niobium nitride (100) contact to monolayer phosphorene; ML-r²SCAN+rVV10 with HSE06 band edges (remark: this method failed a lab check); electron Schottky barrier: 0.16 eV
thallium(0001) contact to monolayer bismuth selenide; ML-r²SCAN+rVV10 with HSE06 band edges (remark: this method failed a lab check); electron Schottky barrier: -0.89 eV
monolayer GeS on Td-WTe2; ML-r²SCAN+rVV10 with HSE06 band edges (remark: this method failed a lab check); electron Schottky barrier: 1.58 eV
monolayer MoSe2 on TiS2; ML-r²SCAN+rVV10 with HSE06 band edges (remark: this method failed a lab check); electron Schottky barrier: 1.73 eV